Output of a DFT surrogate for real and hypothetical materials (not first-principles results).

| Compound | Space group | Theory | Remark | Result |
|---|---|---|---|---|
| MgRh6As4 | Pnnm | ML-r2SCAN | - | bulk modulus 177 GPa |
| R-3m CaCN2(01-12) on Fd-3m Ge(110) | - | ML-r²SCAN+rVV10 | this method failed a lab check | work of separation 0.67 J/m² |
| interface of Zn$_{0.0625}$Mg$_{0.9375}$S$_{0.75}$Se$_{0.25}$ with Si$_{0.8125}$Ge$_{0.0625}$Sn$_{0.125}$ on a (001) Si$_{0.6875}$Ge$_{0.3125}$ substrate | - | ML-HSE06+SOC | this method failed a lab check | hole barrier from the first layer into the second -2.15 eV |
| Ca$_{4}$Co$_{2}$N | Fd$\bar{3}$m | ML-r2SCAN | without LO-TO splitting | highest zone-center phonon 498 cm⁻¹ |
| AuCrPd$_{6}$ | P4/mmm | ML-r2SCAN | - | mean linear thermal expansion at 300 K 12.5 ppm/K |
| W$_{3}$Lu electrode on a-Al$_{2}$O$_{3}$ | - | ML-r2SCAN | a learned potential made the glass; this method failed a lab check | effective work function 3.56 eV |
| glassy YAlO$_{x}$N$_{y}$ (Y:Al = 93:7, O:N = 21:79) | - | ML-r²SCAN+rVV10 | a learned potential made the glass | formation energy -2.06 eV/atom |
| La3Zn2Al4 | C2/m | ML-r2SCAN | - | predicted band gap 0.00 eV |